{"formula": "monoclinic SrHfGeO₅", "sg": "C2/c", "xc": "ML-r2SCAN", "effective hole mass [mₑ]": 2.34}